Approximate values: calculated results with some random noise added.

Result for migration of the Sb interstitial in GaP (F-43m, zinc-blende, +1 charge state), approximate r2SCAN level, migration barrier (in all three dimensions): about 1.40 eV.
Note on the Fe–vacancy pair moving on the Ga sublattice in GaN (P63mc, wurtzite, -3 charge state, unpaired electrons: 5): upper bound on the migration barrier (in all three dimensions) with approximate r2SCAN is about 2.15 eV.
The binding energy (positive if they attract) (between neutral defects) obtained with approximate HSE06 for V_P-Sn_In in zinc-blende InP (F-43m) is 1.20 eV.
Question: For a V2AlC contact to GaP(110) (remark: this method failed its lab check), what is the electron barrier in approximate r2SCAN with HSE06 band edges? Answer: about 1.10 eV.
The approximate r2SCAN+rVV10 with HSE06 band edges data give the conduction offset (film less substrate) for HfO2(110) (Pca21) with a NdAlO3(11-20) (R-3c) overlayer (remark: 4f levels left out) as 0.52 eV.
Approximate r2SCAN puts the upper bound on the migration barrier (in all three dimensions) for migration of the Ni interstitial in YF3 (Pnma, orthorhombic, +2 charge state, unpaired electrons: 2) at 2.23 eV.
Method: approximate r2SCAN+rVV10; property: work of separation; structure: MgSiAs2(100) (I-42d) covered by MoTe2(0001) (P63/mmc); value: about 0.05 J/m².
For Mg2Si(110) (Fm-3m) with an YNiBi(110) (F-43m) overlayer, we find the approximate r2SCAN+rVV10 with HSE06 band edges conduction offset (film less substrate) to be 0.58 eV.
In the approximate HSE06 description of interstitial N next to interstitial N in monoclinic HfO2 (P21/c) (remark: N_i–N_i(+6) may not be converged), the transition level above valence band (+6/+4) is 0.58 eV.
Evaluating the electron barrier for a-Hf0.6Ga0.4O1.8/1L WS2 (remark: a learned potential made the glass; this method failed its lab check) with approximate r2SCAN with hybrid band edges gives about 0.57 eV.
